Rough figures, taken from calculations and perturbed at random

According to approximate HSE06, the Te$_{\mathrm{Sb}}$-Te$_{\mathrm{Sb}}$ complex in zinc blende gallium antimonide [F-43m] has a binding energy (positive if they attract) (between neutral defects) of -0.16 eV.
At the approximate HSE06 level, Al on Hf's site next to Ta on Hf's site in HfO2 [Pca21] (remark: some electrons of Al_Hf–Ta_Hf(-4) may be the host's own; Al_Hf–Ta_Hf(-4) may not be converged; some electrons of Ta_Hf(-3) may be the host's own) shows a binding energy (positive if they attract) (Al_Hf(-1) + Ta_Hf(-3) → Al_Hf–Ta_Hf(-4)) of -0.5 eV.
At the approximate HSE06 level, the P$_{\mathrm{Si}}$-O$_{\mathrm{i}}$ complex in diamond cubic silicon shows a binding energy (positive if they attract) (between neutral defects) of 0.7 eV.
According to approximate HSE06, the Mg$_{\mathrm{In}}$-Zr$_{\mathrm{In}}$ complex in bixbyite indium oxide [Ia-3] has a binding energy (positive if they attract) (Fermi level at the conduction band's bottom) of 1.12 eV.
At the approximate HSE06 level, the Cd$_{\mathrm{Ga}}$-Zn$_{\mathrm{Ga}}$ complex in hexagonal gallium nitride shows a binding energy (positive if they attract) (Cd_Ga(0) + Zn_Ga(0) → Cd_Ga–Zn_Ga(0)) of 0 eV.
According to approximate HSE06, the Zr$_{\mathrm{Al}}$-N$_{\mathrm{i}}$ complex in wurtzite aluminum nitride [P6$_{3}$mc] has a binding energy (positive if they attract) (Zr_Al(+1) + N_i(0) → Zr_Al–N_i(+1)) of 0.87 eV.
According to approximate HSE06, the C$_{\mathrm{O}}$-F$_{\mathrm{O}}$ complex in beta-gallium oxide [C2/m] has a binding energy (positive if they attract) (between neutral defects) of 0.77 eV.
According to approximate HSE06, the Hf$_{\mathrm{Si}}$-K$_{\mathrm{i}}$ complex in α-quartz silica (remark: the host may rearrange around Hf_Si–K_i(0)) has a binding energy (positive if they attract) (between neutral defects) of 1.17 eV.
At the approximate HSE06 level, the F$_{\mathrm{O}}$-F$_{\mathrm{O}}$ complex in hafnon (hafnium silicate) (remark: some electrons of F_O–F_O(-4) may be the host's own; the host may rearrange around F_O(-1)) shows a binding energy (positive if they attract) (F_O(-1) + F_O(-1) + 2 e⁻ → F_O–F_O(-4)) of 0.43 eV.
At the approximate HSE06 level, Al on Si's site next to Cl on C's site in 4H-SiC [P63mc] shows a binding energy (positive if they attract) (Al_Si(-1) + Cl_C(+1) → Al_Si–Cl_C(0)) of 1.12 eV.
According to approximate HSE06, the Sc$_{\mathrm{Hf}}$-Y$_{\mathrm{Zr}}$ complex in ordered Hf$_{0.5}$Zr$_{0.5}$O$_{2}$ [Pc] (an ordered alloy) has a binding energy (positive if they attract) (between neutral defects) of 0.92 eV.